{"compound": "cubic Ti4Hg3CaO12", "space_group": "Im-3", "method": "ML-HSE06", "estimated band gap [eV]": 3.1}